Values estimated by a neural network for known or invented materials (not first-principles results):

## amorphous SiO2/HfO2 with an oxide layer of 75% Nb and 25% Hg
ML-DFT-r2SCAN results
remark: a learned potential made the glass; this method failed a lab check; the HfO2 is largely crystalline
ΔVt: -0.482 V

## a-SiO2/a-HfO2 (Ta oxide layer)
ML-DFT-r2SCAN results
remark: a learned potential made the glass; this method failed a lab check; the HfO2 is largely crystalline
ΔVt: -0.220 V

## a-SiO2/a-HfO2 interface with B–Tb oxide interlayer (cation ratio 75:25)
ML-DFT-r2SCAN results
remark: a learned potential made the glass; this method failed a lab check; the HfO2 is largely crystalline
ΔVt: -0.235 V

## a-SiO2/a-HfO2 interface with Ge–Nd oxide interlayer (cation ratio 75:25)
ML-DFT-r2SCAN results
remark: a learned potential made the glass; this method failed a lab check; the HfO2 is largely crystalline
ΔVt: -0.201 V

## a-SiO2/a-HfO2 interface with Po–P oxide interlayer (cation ratio 75:25)
ML-DFT-r2SCAN results
remark: a learned potential made the glass; this method failed a lab check; the HfO2 is largely crystalline
ΔVt: -0.980 V

## a-SiO2/a-HfO2 interface with Li–Mo oxide interlayer (cation ratio 50:50)
ML-DFT-r2SCAN results
remark: a learned potential made the glass; this method failed a lab check; the HfO2 is largely crystalline
ΔVt: -0.761 V

## a-SiO2/a-HfO2 interface with Ba–U oxide interlayer (cation ratio 75:25)
ML-DFT-r2SCAN results
remark: a learned potential made the glass; this method failed a lab check; the HfO2 is largely crystalline
ΔVt: -0.906 V

## a-SiO2/a-HfO2 interface with Sr–In oxide interlayer (cation ratio 75:25)
ML-DFT-r2SCAN results
remark: a learned potential made the glass; this method failed a lab check; the HfO2 is largely crystalline
ΔVt: -0.985 V

## a-SiO2/a-HfO2 interface with Y–Pr oxide interlayer (cation ratio 75:25)
ML-DFT-r2SCAN results
remark: a learned potential made the glass; this method failed a lab check; the HfO2 is largely crystalline
ΔVt: -0.457 V

## amorphous SiO2/HfO2 with an oxide layer of 75% Lu and 25% Ta
ML-DFT-r2SCAN results
remark: a learned potential made the glass; this method failed a lab check; the HfO2 is largely crystalline
ΔVt: -0.140 V

## a-SiO2/a-HfO2 interface with In–Nb oxide interlayer (cation ratio 50:50)
ML-DFT-r2SCAN results
remark: a learned potential made the glass; this method failed a lab check; the HfO2 is largely crystalline
ΔVt: -0.139 V

## amorphous SiO2/HfO2 with an oxide layer of 50% Ga and 50% Ra
ML-DFT-r2SCAN results
remark: a learned potential made the glass; this method failed a lab check; the HfO2 is largely crystalline
ΔVt: -0.662 V

## amorphous SiO2/HfO2 with an oxide layer of Th, at 3.6×10¹⁴ cations/cm²
ML-DFT-r2SCAN results
remark: a learned potential made the glass; this method failed a lab check; the HfO2 is largely crystalline
ΔVt: -0.413 V

## a-SiO2/a-HfO2 interface with B–Po oxide interlayer (cation ratio 75:25)
ML-DFT-r2SCAN results
remark: a learned potential made the glass; this method failed a lab check; the HfO2 is largely crystalline
ΔVt: -0.756 V

## amorphous SiO2/HfO2 with an oxide layer of 50% Ta and 50% W
ML-DFT-r2SCAN results
remark: a learned potential made the glass; this method failed a lab check; the HfO2 is largely crystalline
ΔVt: -0.231 V

## a-SiO2/a-HfO2 interface with Po–Ag oxide interlayer (cation ratio 75:25)
ML-DFT-r2SCAN results
remark: a learned potential made the glass; this method failed a lab check; the HfO2 is largely crystalline
ΔVt: -0.879 V

## a-SiO2/a-HfO2 interface with Sc–W oxide interlayer (cation ratio 50:50)
ML-DFT-r2SCAN results
remark: a learned potential made the glass; this method failed a lab check; the HfO2 is largely crystalline
ΔVt: -0.140 V

## a-SiO2/a-HfO2 interface with Ba–Sn oxide interlayer (cation ratio 75:25)
ML-DFT-r2SCAN results
remark: a learned potential made the glass; this method failed a lab check; the HfO2 is largely crystalline
ΔVt: -1.099 V

## a-SiO2/a-HfO2 (U oxide layer)
ML-DFT-r2SCAN results
remark: a learned potential made the glass; this method failed a lab check; the HfO2 is largely crystalline
ΔVt: -0.257 V

## a-SiO2/a-HfO2 interface with Sr–Ce oxide interlayer (cation ratio 75:25)
ML-DFT-r2SCAN results
remark: a learned potential made the glass; this method failed a lab check; the HfO2 is largely crystalline
ΔVt: -0.912 V

## amorphous SiO2/HfO2 with an oxide layer of 50% Ca and 50% Ge
ML-DFT-r2SCAN results
remark: a learned potential made the glass; this method failed a lab check; the HfO2 is largely crystalline
ΔVt: -0.467 V

## a-SiO2/a-HfO2 interface with In–Na oxide interlayer (cation ratio 75:25)
ML-DFT-r2SCAN results
remark: a learned potential made the glass; this method failed a lab check; the HfO2 is largely crystalline
ΔVt: -0.648 V

## amorphous SiO2/HfO2 with an oxide layer of 50% Ta and 50% Nb
ML-DFT-r2SCAN results
remark: a learned potential made the glass; this method failed a lab check; the HfO2 is largely crystalline
ΔVt: -0.222 V

## amorphous SiO2/HfO2 with an oxide layer of V
ML-DFT-r2SCAN results
remark: a learned potential made the glass; this method failed a lab check; the HfO2 is largely crystalline
ΔVt: -0.233 V